# Neural-network predictions for materials that may not exist

## zirconia with a crystalline RhW metal gate, with 4.5 interfacial O atoms per nm²
ML-r²SCAN results
remark: a learned potential made the glass
work of separation W_sep without relaxation: 2.97 J/m²

## film of titanium digermanide on 6H-SiC(000-1)
ML-r²SCAN with HSE06 band edges results
remark: this method failed a lab check
barrier height Φ_Bn: 1.01 eV

## triclinic magnesium zirconium nitride (Mg4ZrN4) in P-1, B_N center
ML-r²SCAN with HSE06 band edges results
remark: further charges may be stable
charge-state transition level (0/−1) referenced to the VBM: 1.82 eV

## trigonal Zn8TeSe4S3 in P3m1
ML-r²SCAN+rVV10 results
m_h: 0.62 m_0

## glassy W19Se65S16 (at.%)
ML-r²SCAN+rVV10 results
remark: a learned potential made the glass
ρ: 5.10 g/cm³

## monoclinic tin chloride (SnCl4) in P2/c
ML-r²SCAN+rVV10 results
m_h: 5.6 m_0

## ML molybdenum disulfide on a CuZn(110) electrode
ML-r²SCAN+rVV10 results
ideal work of separation (unrelaxed): 0.66 J/m²

## Hg0.25Zn0.75Se/aluminum arsenide heterojunction, pseudomorphic on GaAs(110)
ML-HSE06+SOC results
remark: this method failed a lab check
conduction band offset of the second layer with respect to the first layer: 0.63 eV

## glassy Si0.84Y0.16O1.75N0.11
an ML model of a learned potential results
ρ: 2.70 g/cm³

## tetragonal lithium lead samarium oxide (LiPbSmO4) in P4122, (110) face
ML-r²SCAN results
remark: 4f levels left out
ionization potential (IP): 5.69 eV

## monoclinic magnesium tin nitride (MgSnN) in C2/m
ML-r²SCAN results
predicted VBM–CBM gap: 0.00 eV

## triclinic Y3Zr(PO4)4 in P1
ML-r²SCAN results
electronic dielectric constant: 3.28